Machine-learning estimates for materials that may not exist (not first-principles results)

non-crystalline Ge₅₅Si₅Te₂₄S₁₆ by ML-r2SCAN+rVV10 (remark: a learned potential made the glass) => mass density ρm 4.78 g cm⁻³
non-crystalline (SiO₂)₀.₇₀₁(Nb₂O₅)₀.₂₆₆(Bi₂O₃)₀.₀₃₂ by ML-r2SCAN+rVV10 (remark: a learned potential made the glass) => mass density ρm 3.29 g cm⁻³
non-crystalline Ge₁₃Te₄₆Se₄₁ by ML-r2SCAN+rVV10 (remark: a learned potential made the glass) => mass density ρm 4.98 g cm⁻³
non-crystalline Zr₂₇Sb₄₅Se₂₈ by ML-r2SCAN+rVV10 (remark: a learned potential made the glass) => mass density ρm 5.91 g cm⁻³
amorphous Hf72Al22Zr6 oxynitride with 62% N by ML-r2SCAN+rVV10 (remark: a learned potential made the glass) => mass density ρm 8.71 g cm⁻³
non-crystalline (ZrO₂)₀.₈₃₇(Lu₂O₃)₀.₁₆₃ by ML-r2SCAN+rVV10 (remark: a learned potential made the glass) => mass density ρm 6.53 g cm⁻³
non-crystalline (Ga₂O₃)₀.₃₅₁(SiO₂)₀.₄₁₉(HfO₂)₀.₂₃ by ML-r2SCAN+rVV10 (remark: a learned potential made the glass) => mass density ρm 4.91 g cm⁻³
non-crystalline Hf₁₂Ge₁₁Te₄₀S₃₇ by ML-r2SCAN+rVV10 (remark: a learned potential made the glass) => mass density ρm 4.92 g cm⁻³